| Compound | Space group | System | Method | Remark | Result |
|---|---|---|---|---|---|
| LaScCdTe4 | Imma | - | ML-HSE | - | electronic permittivity 7.99 |
| amorphous aluminum silicon yttrium oxynitride (Al0.54Si0.36Y0.1O0.84N0.56) | - | - | ML-r2SCAN+rVV10 | a learned potential made the glass | density 3.27 g/cm³ |
| ordered Mg0.25Zn0.75Te | I-42m | - | ML-r²SCAN | - | static dielectric constant 9.6 |
| tetragonal In(110)/orthorhombic Sc2Te3(001) interface | - | - | ML-r2SCAN+rVV10 | this method failed a lab check | work of separation 0.60 J/m² |
| BaSi3Sb | P4/nmm | V_Ba^× center, at the Ba-rich extreme | ML-r²SCAN | - | formation energy 3.17 eV |
| Ni12SiSb3 | Pmm2 | - | ML-r²SCAN | - | estimated band gap 0.00 eV |
| Ge2MgPt | P2_1/m | - | ML-r²SCAN | - | bulk modulus 101 GPa |
| Ca2Pt3Ga4In | P-4m2 | - | ML-r²SCAN | - | bulk modulus 98 GPa |
| amorphous Si48H41N11 at 2.355 g/cm³ | - | - | ML-r2SCAN+rVV10 | a learned potential made the glass | formation energy 0.01 eV/atom |
| VIr3 on Ga2AsSb(001) | - | - | ML-r²SCAN | - | interface energy 1.03 J/m² |
| TlScPbS5 | Cmcm | - | ML-HSE | - | estimated band gap 0.99 eV |
| La4Si3H | I4/mmm | - | ML-r2SCAN+rVV10 | - | shear modulus 32.5 GPa |